# Approximate values from a learned model for possibly hypothetical materials

Crystal & Space group & System & Theory & Remark & Result \\
\hline
Lu2TeS2 & Immm, orthorhombic & - & ML-r2SCAN+rVV10 & - & shear modulus of elasticity 29.1 GPa \\
Li5AsO5 & C2/m, monoclinic & - & ML-r2SCAN & - & predicted band gap 3.61 eV \\
Sr7CdSe8 & P-1, triclinic & Sr hopping between interstitial positions, ion charge: 2, path: the easiest & ML-HSE06 on a learned potential's paths & - & migration energy ΔEm 0.97 eV \\
Ag(111) coating on calcite-structured MgCO3(10−14) & - & - & ML-r2SCAN+rVV10 with HSE06 band edges & - & n-SBH 2.68 eV \\
a-Si0.69La0.25Al0.06O1.85 & - & - & ML-r2SCAN & a learned potential made the glass & predicted band gap (tail states included) 4.50 eV \\
BiTl4Sb3O8 & P-42m, tetragonal & neutral Vac_Bi center, Bi-rich conditions & ML-r2SCAN+rVV10 & - & formation energy E_f 1.96 eV \\
CaLa3Si4As4Ir8 & P-43m & - & ML-r2SCAN & - & bulk modulus B0 155 GPa \\
a-Si0.58La0.17Na0.15Ca0.1O1.59 & - & - & ML-r2SCAN with HSE06's shift & a learned potential made the glass; this method failed a lab check & predicted Eg (Tauc) 6.49 eV \\
RuAl(110) coating on olivine-structured BeAl2O4(100) & - & - & ML-r2SCAN+rVV10 with HSE06 band edges & - & n-SBH 5.03 eV \\
PtCr2VB4 & Pmmm, orthorhombic & - & ML-r2SCAN & - & heat of formation -0.47 eV/atom \\
Sn2CaEu & Cmcm, orthorhombic & - & ML-PBEsol & - & electron-phonon resistivity at 300 K 55 μΩ cm \\
Ca3HfTeSe4 & P4332 & Ca vacancy & ML-HSE06 & further charges may be stable & (0/−) level relative to the valence band maximum 0.44 eV \\
N2H8RuCl6 & Fddd, orthorhombic & - & ML-r2SCAN+rVV10 & - & mh* 6.1 m₀ \\
Rh in Pd at 400 K & - & - & ML-r2SCAN & - & grain-boundary segregation free energy ΔG_seg -0.11 eV \\
a-Si0.82Sr0.18O1.82 & - & - & ML-HSE06 & a learned potential made the glass & predicted band gap (tail states included) 5.44 eV \\
InAlP (In fraction 0.375)/InGaAs (In fraction 0.1875) heterostructure, coherently strained to (110)-oriented GaAs & - & - & ML-HSE06+SOC & this method failed a lab check & conduction band offset ΔEc (positive if lower in the first layer) -0.24 eV \\
GaAs/SiGe (Ge fraction 0.96875) heterostructure, coherently strained to (001)-oriented Si & - & - & ML-HSE06+SOC & this method failed a lab check & conduction band offset ΔEc (positive if lower in the first layer) 0.00 eV \\
Mn4Co4Ni & P-3m1 & (01-13) surface & ML-r2SCAN & - & workfunction 4.34 eV \\
Ti2ScLi3S6 & P-1, triclinic & - & ML-r2SCAN & - & bulk modulus B0 61 GPa \\
V4O3F9 & C2 & - & ML-r2SCAN+U & - & electron effective mass 7.5 m₀ \\
Mg16CuH56Ir7 & Pmmm, orthorhombic & Vac_Mg center & ML-r2SCAN with HSE06 band edges & further charges may be stable & (+/0) level relative to the valence band maximum 1.09 eV \\
NiW2O7 & Cc & neutral O vacancy, O-rich & ML-r2SCAN+U & - & formation energy E_f 3.97 eV \\
a-S0.4Ga0.36Ge0.13Te0.11 & - & - & ML-r2SCAN+D3 & a learned potential made the glass & energy of formation per atom -0.48 eV/atom \\
AuDyGe & P63mc, hexagonal & (11-20) surface plane & ML-RPBE & - & DFT (RPBE) adsorption energy for N* -0.20 eV \\
Al2Ga9Sr3 & Immm, orthorhombic & - & ML-r2SCAN & - & bulk modulus B0 54 GPa \\
Ni3CoFe & Cmcm, orthorhombic & (100) surface plane & an ML model of the study of adsorption in HSE06+D4 (starting from r2SCAN's structures) & - & H adsorption energy (HSE06+D4) -0.80 eV \\
ZnSTe (Te fraction 0.5)/AlGaAs (Al fraction 0.1875) heterostructure, coherently strained to (110)-oriented Ge & - & - & ML-HSE06+SOC & this method failed a lab check & valence band offset ΔEv (positive if lower in the second layer) -0.38 eV \\
WTa3NB & P4mm, tetragonal & - & ML-r2SCAN+rVV10 & - & bulk modulus B0 300 GPa \\
amorphous Al37In33Ga15Sn15 oxide & - & - & ML-r2SCAN+rVV10 & a learned potential made the glass & mass density ρm 5.39 g/cm3 \\
a-SiO2/a-HfO2 heterostructure with a ternary oxide interlayer of 75 cation% Ta and 25 cation% P & - & - & ML-r2SCAN & a learned potential made the glass; this method failed a lab check; the HfO2 is largely crystalline & change in threshold voltage -0.307 V \\
ScHfGe2SbSe & P4/nmm, tetragonal & - & ML-r2SCAN+rVV10 & - & bulk modulus B0 99 GPa \\
BiCs3O3 & P213, cubic & - & ML-r2SCAN+rVV10 & - & electron effective mass 2.28 m₀ \\